# Estimates from a network trained on simulations for known or invented materials

Calculations on lithium oxide (Li<sub>2</sub>O<sub>2</sub>) in P-62m with ML-hybrid DFT (HSE06) yield an ε<sub>∞</sub> of 2.59. Calculations on amorphous Sb<sub>43</sub>S<sub>38</sub>Te<sub>19</sub> with ML-DFT (r2SCAN) (remark: a learned potential made the glass) yield a static dielectric constant of 32.5. Calculations on iron cobalt germanide (Fe<sub>4</sub>Co<sub>15</sub>Ge<sub>2</sub>) in P-6c2 with ML-DFT (r2SCAN) yield an E<sub>form</sub> of 0.00 eV per atom. With ML-DFT (r2SCAN), we obtain for a-SiO<sub>2</sub>/(In,Th)O<sub>x</sub>/a-HfO<sub>2</sub> (In:Th = 75:25 in the interlayer) (remark: a learned potential made the glass; this method failed a lab check; the HfO2 is largely crystalline) a Vth change of -0.157 V.